Properties predicted by machine learning for materials that may not exist (not first-principles results)

Calculations on a neutral vacant phosphorus site in CoFeP₂ [P2₁/c, #14] (P-rich) with ML-r2SCAN yield an E_f of 2.6 eV.
With ML-r2SCAN, we obtain for a neutral vacant zinc site in Zn₇Be₁₀Mg₇As₂P₁₄ [P4̄m2, #115] (Zn-rich) an E_f of 1.1 eV.
With ML-r2SCAN, we obtain for a neutral vacant selenium site in Y₆La₉Se₂₀ [R3m, #160] (Se-rich) an E_f of 4.4 eV.
Calculations on a neutral Lu vacancy in LuMn2V5Sn3B7 [Cc] (Lu-rich) with ML-r2SCAN yield an E_f of 3.8 eV.
With ML-r²SCAN+rVV10, we obtain for a neutral vacant polonium site in Pb₂Rb₂Po₃ [Pnma, #62] (Po-rich) an E_f of 1.5 eV.
With ML-r2SCAN, we obtain for a neutral O vacancy in YGaO3 [Pnma] (O-rich) an E_f of 5.9 eV.
Calculations on a neutral vacant oxygen site in PbZnAl₂Mg₁₅O₂₀ [C2, #5] (O-rich) with ML-r²SCAN0 yield an E_f of 5.7 eV.
Calculations on a neutral vacant tellurium site in ZnCdTe₂ [I4̄2d, #122] (Te-rich) with ML-r²SCAN+rVV10 yield an E_f of 2.9 eV.
Calculations on a neutral vacant molybdenum site in strontium molybdate [I4₁/a, #88] (Mo-rich) with ML-r2SCAN yield an E_f of 12.8 eV.
Calculations on a neutral vacant molybdenum site in alpha-gadolinium molybdate (Mo-rich) with ML-r2SCAN yield an E_f of 11.5 eV.
Calculations on a neutral vacant strontium site in SrNbAs₂O₈ [C2/m, #12] (Sr-rich) with ML-r2SCAN yield an E_f of 5.2 eV.
With ML-r2SCAN, we obtain for a neutral vacant oxygen site in Ca₂BaO₃ [P3̄m1, #164] (O-rich) an E_f of 6.4 eV.
With ML-r2SCAN, we obtain for a neutral vacant aluminum site in AlLuSi [Cmcm, #63] (Al-rich) an E_f of 1.5 eV.
Calculations on a neutral Mn vacancy in Mn2Ag2Al [Immm] (Mn-rich) with ML-r2SCAN yield an E_f of 0.9 eV.
With ML-r2SCAN, we obtain for a neutral vacant oxygen site in Sn₄Bi₂O₁₁ [C2/c, #15] (O-rich) an E_f of 3.7 eV.
Calculations on a neutral vacant selenium site in CuSm₂LiO₂Se₂ [P2₁/m, #11] (Se-rich) with ML-r2SCAN yield an E_f of 3.6 eV.
Calculations on a neutral vacant potassium site in InTlK₂Te₄ [I4̄2m, #121] (K-rich) with ML-r²SCAN+rVV10 yield an E_f of 3.1 eV.
With ML-r2SCAN, we obtain for a neutral vacant scandium site in Ag₁₂Ga₂ScZr₂Mg [Cmm2, #35] (Sc-rich) an E_f of 2.3 eV.
With ML-r2SCAN, we obtain for a neutral vacant tungsten site in WTi₆O₃ [P4/mmm, #123] (W-rich) an E_f of 1.9 eV.
With ML-r²SCAN+rVV10, we obtain for a neutral vacant tellurium site in YLaTe₃ [R3m, #160] (Te-rich) an E_f of 3.6 eV.
Calculations on a neutral vacant chlorine site in zinc chloride [P4₂/mnm, #136] (Cl-rich) with ML-r2SCAN yield an E_f of 3.8 eV.
Calculations on a neutral vacant sulfur site in IrSnGaS₂ [Cm, #8] (S-rich) with ML-r2SCAN yield an E_f of 2.8 eV.
With ML-HSE06+D3, we obtain for a neutral vacant tellurium site in AlErTe₃ [R3m, #160] (Te-rich) an E_f of 2.7 eV.
With ML-r²SCAN+U, we obtain for a neutral vacant oxygen site in NpMnO₄ [Cmmm, #65] (O-rich) an E_f of 3.5 eV.
With ML-r2SCAN, we obtain for a neutral lattice vacancy in niobium (Nb-rich) an E_f of 2.8 eV.
Calculations on a neutral vacant zinc site in Zn₂SrP₂ [P3̄m1, #164] (Zn-rich) with ML-r²SCAN+rVV10 yield an E_f of 2.1 eV.
Calculations on a neutral vacant oxygen site in Ga₁₀MgLiO₁₆ [C222₁, #20] (O-rich) with ML-r2SCAN yield an E_f of 4.0 eV.
With ML-r2SCAN, we obtain for a neutral vacant sulfur site in AlGaIn₂S₆ [C2/c, #15] (S-rich) an E_f of 1.8 eV.
With ML-r²SCAN+rVV10, we obtain for a neutral vacant selenium site in SnGeSe₂ [R3m, #160] (Se-rich) an E_f of 2.1 eV.
Calculations on a neutral vacant iridium site in Ga₁₂IrSm₄ [Im3̄m, #229] (Ir-rich) with ML-r2SCAN yield an E_f of 2.9 eV.
With ML-r2SCAN, we obtain for a neutral vacant scandium site in InPtSc [F4̄3m, #216] (Sc-rich) an E_f of 3.2 eV.
With ML-r2SCAN, we obtain for a neutral Te vacancy in Li2MgGeTe4 [I-42m] (Te-rich) an E_f of 1.8 eV.